Surrogate-model predictions

cubic Ca(110)/monoclinic NdS2(100) interface / surrogate r2SCAN+rVV10 (remark: this method failed a lab check: work of separation) / interface separation energy: 1.4 J m-2